{"formula": "SrMg3Nb4O12", "sg": "#164", "xc": "ML-r²SCAN", "room-temperature resistivity [uOhm cm]": 71}
{"formula": "CaLaMg14", "sg": "#187", "xc": "ML-r²SCAN", "room-temperature resistivity [uOhm cm]": 27.7}
{"formula": "ZrAuBi", "sg": "#216", "xc": "ML-PBEsol + SOC", "room-temperature resistivity [uOhm cm]": 84}
{"formula": "Co16AsP", "sg": "#71", "xc": "ML-GGA-PBEsol", "room-temperature resistivity [uOhm cm]": 25.7}